formula & space group & system & functional & remark & result \\
\hline
SrSnAsP & I212121 & Li on Sr's site, in the growth that favours it most & ML-r2SCAN+rVV10 with HSE06 band edges & further charges may be stable & defect formation energy at mid-gap 0.79 eV \\
ordered Hg$_{0.25}$Zn$_{0.75}$Se & Pmn2$_{1}$ & Sn at the Hg position & an ML model of the study of a defect (r2SCAN+rVV10, against HSE06's band edges, with one trapped carrier's self-interaction removed) & further charges may be stable & ΔE$_{f}$ of the defect at midgap under optimal growth conditions for its formation 0.82 eV \\
Mg$_{2}$Ge$_{3}$O$_{8}$ & C2/m & Cu at the Mg position, defect formation energy minimized over growth conditions & ML-r2SCAN with HSE06 band edges & further charges may be stable & defect formation energy at mid-gap 0.32 eV \\
ordered BeSe$_{0.5}$S$_{0.5}$ & Cm & interstitial Be, defect formation energy minimized over growth conditions & ML-r2SCAN with HSE06 band edges & further charges may be stable & defect formation energy at mid-gap 2.97 eV \\
ordered ZnS$_{0.5}$Se$_{0.5}$ & Cm & S on the Zn site, defect formation energy minimized over growth conditions & ML-r2SCAN+rVV10 with HSE06 band edges & further charges may be stable & defect formation energy at mid-gap 2.59 eV \\
magnesium pyrovanadate (Mg$_{2}$V$_{2}$O$_{7}$) & C2/c & vacancy on the vanadium sublattice, defect formation energy minimized over growth conditions & ML-r2SCAN with HSE06 band edges & further charges may be stable & defect formation energy at mid-gap 5.98 eV \\
ordered In$_{0.75}$Al$_{0.25}$P & P$\bar{4}$3m & vacancy on the P sublattice, defect formation energy minimized over growth conditions & ML-r2SCAN with HSE06 band edges & further charges may be stable & defect formation energy at mid-gap 2.25 eV \\
Sc2Si2O7 & Fd-3m & interstitial H & an ML model of the study of a defect (r2SCAN, against HSE06's band edges) & further charges may be stable & ΔE$_{f}$ of the defect at midgap under optimal growth conditions for its formation 1.81 eV \\
Na$_{3}$SbO & P1 & H interstitial & an ML model of the study of a defect (r2SCAN, against HSE06's band edges) & further charges may be stable & ΔE$_{f}$ of the defect at midgap under optimal growth conditions for its formation 1.04 eV \\
yttrium oxyfluoride (YOF) & P4/nmm & F on the O site, defect formation energy minimized over growth conditions & ML-r2SCAN with HSE06 band edges & further charges may be stable & defect formation energy at mid-gap -1.45 eV \\
CdAl$_{4}$Sb$_{4}$S & R3m & vacancy on the S sublattice, defect formation energy minimized over growth conditions & ML-r2SCAN with HSE06 band edges & further charges may be stable & defect formation energy at mid-gap 1.42 eV \\
aluminum telluride (Al$_{2}$Te$_{3}$) & R$\bar{3}$m & Tm at the Al position, defect formation energy minimized over growth conditions & ML-r2SCAN+rVV10 with HSE06 band edges & further charges may be stable & defect formation energy at mid-gap 0.27 eV \\
SrCa2Si12O27 & P-1 & interstitial Ga & an ML model of the study of a defect (r2SCAN, against HSE06's band edges) & further charges may be stable & ΔE$_{f}$ of the defect at midgap under optimal growth conditions for its formation 2.64 eV \\
KZnP & P6$_{3}$/mmc & Be interstitial & an ML model of the study of a defect (r2SCAN, against HSE06's band edges) & further charges may be stable & ΔE$_{f}$ of the defect at midgap under optimal growth conditions for its formation 2.60 eV \\
indium monosulfide (InS) & R3m & N at the S position, defect formation energy minimized over growth conditions & ML-r2SCAN+rVV10 with HSE06 band edges & further charges may be stable & defect formation energy at mid-gap 2.39 eV \\
CuMnGaS3 & Cm & S vacancy, in the growth that favours it most & ML-r2SCAN+rVV10 with HSE06 band edges & further charges may be stable & defect formation energy at mid-gap 1.64 eV \\